Properties predicted by machine learning for known or invented materials.

| Crystal | Functional | Remark | Result |
|---|---|---|---|
| β-AlIn0.25Ga0.75O3/β-Al0.75In0.5Ga0.75O3 heterostructure, strained to β-AlGaO3 (001) | an ML model of a dielectric-dependent hybrid + spin-orbit coupling | this method failed a lab check | ΔE_c (β-Al0.75In0.5Ga0.75O3 relative to β-AlIn0.25Ga0.75O3) -0.57 eV |
| LaAlO3/YAl0.75Sc0.25O3 on Ba0.5Sr0.5Sn0.25Ge0.75O3(001) | an ML model of a dielectric-dependent hybrid + spin-orbit coupling | this method failed a lab check | ΔE_c (YAl0.75Sc0.25O3 relative to LaAlO3) 1.30 eV |
| β-Al0.5In0.5GaO3/β-Al1.5In0.25Ga0.25O3 on β-Al0.75In0.25GaO3(010) | an ML model of a dielectric-dependent hybrid + spin-orbit coupling | this method failed a lab check | ΔE_c (β-Al1.5In0.25Ga0.25O3 relative to β-Al0.5In0.5GaO3) 1.09 eV |
| BiSc0.5In0.5O3/Ba0.5Ca0.5Zr0.25Hf0.75O3 heterostructure, strained to Ba0.5Ca0.5Zr0.25Hf0.75O3 (001) | an ML model of a dielectric-dependent hybrid + spin-orbit coupling | this method failed a lab check | ΔE_c (Ba0.5Ca0.5Zr0.25Hf0.75O3 relative to BiSc0.5In0.5O3) 1.18 eV |